Learned estimates of DFT results (not simulated directly):

Sr2BiIrO6 (111) (P-1), from the bulk band edges by ML-HSE06 → VBM depth below vacuum 4.47 eV
SrLiVO4 (Cmcm), (112) surface, from the bulk band edges by ML-HSE06 → VBM depth below vacuum 7.94 eV
Bi2Sb4O13 (C2/c), (110) surface, from the bulk band edges by ML-r2SCAN → VBM depth below vacuum 7.10 eV
NiVSbO6 (0001) (P-31c), from the bulk band edges by ML-r2SCAN+U → VBM depth below vacuum 7.62 eV
Hg2GeS4 (I-42m), (110) surface, from the bulk band edges by ML-HSE06 → VBM depth below vacuum 6.87 eV
Sc4Cu6SbS10 (1-13) (P-1), from the bulk band edges by ML-r2SCAN → VBM depth below vacuum 5.08 eV
C8H8N2OS (02-1) (P-1), from the bulk band edges by ML-HSE06 → VBM depth below vacuum 5.96 eV
Ce2S3 (dicerium trisulfide) (Pnma), (101) slab, from the bulk band edges by ML-r2SCAN+rVV10 → VBM depth below vacuum 4.58 eV